Properties predicted by machine learning for possibly hypothetical materials (not first-principles results).

ML-r2SCAN meta-GGA run on Sr2In3Si2 (P-4m2, #115) finished: estimated electronic band gap = 0.00 eV
ML-r2SCAN meta-GGA run on ThCoAl (P-62m, #189) finished: estimated electronic band gap = 0.00 eV
ML-r2SCAN meta-GGA run on Ba5Zn3Ga6CuAu6 (P-3m1, #164) finished: estimated electronic band gap = 0.00 eV
ML-r2SCAN meta-GGA run on LiGePS3 (P-1) finished: estimated electronic band gap = 1.84 eV